# Learned estimates of DFT results for known or invented materials

| Crystal | Space group | Functional | Mean electron effective mass [m_e] |
|---|---|---|---|
| RbAgHfSeS2 | I-4 | ML-r2SCAN+rVV10 | 1.1 |